formula & symmetry & method & RMS Fermi velocity [×10⁵ m/s] \\
\hline
V$_{2}$ZnSi$_{3}$ & Fmmm & ML-DFT (r2SCAN) & 2.7 \\
Ba$_{6}$SrPt & C2/m & ML-DFT (r2SCAN) & 2.7 \\
ZrTa$_{3}$B$_{4}$ & C2/m & ML-DFT (r2SCAN) & 6.2 \\
ZrMg4Pd5 & P4/mmm & ML-DFT (r2SCAN) & 6.5 \\
Ca$_{3}$SrNi$_{8}$ & I4$_{1}$md & ML-DFT (r2SCAN) & 2.4 \\
YZrSc$_{2}$ & Fm$\bar{3}$m & ML-DFT (r2SCAN) & 2.7 \\
La11Rh4Y9 & Cmmm & ML-DFT (r2SCAN) & 2.1 \\
Mg$_{3}$Zn$_{12}$NiPd$_{4}$ & R3m & ML-DFT (r2SCAN) & 6.7 \\
Ni$_{3}$Ag$_{2}$Al & C2/m & ML-DFT (r2SCAN) & 4.4 \\
Sr2MgAl3 & Cm & ML-DFT (r2SCAN) & 4.6 \\
Sc$_{8}$Ru$_{2}$Al & Imm2 & ML-DFT (r2SCAN) & 1.7 \\
RuCo$_{2}$PtIn$_{4}$ & R$\bar{3}$m & ML-DFT (r2SCAN) & 5.0 \\
Ba2MnGa3In4 & P-4m2 & ML-DFT (r2SCAN) & 6.4 \\
GaSc$_{4}$In$_{5}$ & P4/mmm & ML-DFT (r2SCAN) & 5.1 \\
ErBe$_{3}$Re$_{2}$SiPd$_{4}$ & C2/m & ML-DFT (r2SCAN) & 4.0 \\
RhCo$_{6}$In$_{5}$ & Cmmm & ML-DFT (r2SCAN) & 2.8 \\
Nb3Ni4In2 & P-3m1 & ML-DFT (r2SCAN) & 2.0 \\
Co2Si3P & P-4m2 & ML-DFT (r2SCAN) & 7.0 \\
Mg$_{12}$Pd$_{6}$Al & Im$\bar{3}$ & ML-DFT (r2SCAN) & 6.4 \\
TaNbPtCu & Pmmm & ML-DFT (r2SCAN) & 5.5 \\
Ti$_{8}$RhCu$_{2}$ & C2/m & ML-DFT (r2SCAN) & 1.7 \\
CaSc4Al2Pd2Pt5 & P-6m2 & ML-DFT (r2SCAN) & 3.8 \\
Hf$_{4}$GeBiN & Cmcm & ML-DFT (r2SCAN) & 3.2 \\
Ru$_{3}$SnSi & P1 & ML-DFT (r2SCAN) & 2.0 \\
Sr3CaLa2O6 & C2/m & ML-r²SCAN+rVV10 & 5.8 \\
LuOsPd & P1 & ML-DFT (r2SCAN) & 3.3 \\
Ba4Mg2RhCu & P-6m2 & ML-r²SCAN+rVV10 & 3.2 \\
Pt$_{8}$CuBi$_{2}$ & Cm & ML-DFT (r2SCAN) & 2.8 \\
Os$_{4}$Sn$_{13}$ & P321 & ML-DFT (r2SCAN) & 2.2 \\
LaGa$_{2}$Ti$_{2}$ & I4/mmm & ML-DFT (r2SCAN) & 3.1 \\
BaCo$_{3}$As$_{2}$ & C2/m & ML-DFT (r2SCAN) & 2.6 \\
NaIn6 & I4/mmm & ML-DFT (r2SCAN) & 10 \\